# Estimates from a network trained on simulations for real and hypothetical materials (not calculations)

Calculations on a (2 0 1) slab of IrCeSb$_{3}$ [No. 57] with ML-DFT (r2SCAN) yield a work function φ of 4.1 eV.

Calculations on the BiScO$_{3}$–PbZrO$_{3}$ heterointerface grown on Ba$_{0.5}$Pb$_{0.5}$Zr$_{0.5}$Sn$_{0.5}$O$_{3}$(001) with an ML model of a dielectric-dependent hybrid with spin–orbit coupling (remark: this method failed a lab check) yield a barrier height for electrons going from BiScO$_{3}$ to PbZrO$_{3}$ of 0.3 eV.

Calculations on Mo$_{2}$InKO$_{8}$ [No. 15] with ML-DFT (r2SCAN) (remark: without LO-TO splitting) yield a maximum zone-center phonon frequency (no LO-TO splitting) of 959 1/cm.

With ML-HSE06 with spin–orbit coupling, we obtain for the GaAs–Ga$_{0.3125}$In$_{0.6875}$P heterointerface grown on GaAs(110) (remark: this method failed a lab check) a barrier height for holes going from GaAs to In$_{0.6875}$Ga$_{0.3125}$P of 0.3 eV.